# Surrogate-model predictions for known or invented materials

At the ML-r²SCAN level, Sc12In2Se5S5 (space group P4/mmm) shows a real part of the dielectric function at 633 nm of -2.
At the ML-r²SCAN level, MnAsRh4Ir2 (space group P4/mmm) shows a real part of the dielectric function at 633 nm of -6.
According to ML-r²SCAN, CaPt4Bi (space group F-43m) has a real part of the dielectric function at 633 nm of 1.
According to ML-r²SCAN, La3NiSb6Rh8 (space group Aem2) has a real part of the dielectric function at 633 nm of 1.
According to ML-r²SCAN, ZnTa3Ni2 (space group Fmm2) has a real part of the dielectric function at 633 nm of -4.
According to ML-r²SCAN, La4RhPt3 (space group P4/mmm) has a real part of the dielectric function at 633 nm of 3.
At the ML-r²SCAN level, Pd5Bi2Sn (space group I4/mmm) shows a real part of the dielectric function at 633 nm of -11.
At the ML-r²SCAN level, ZrSbS2 (space group R-3m) shows a real part of the dielectric function at 633 nm of -2.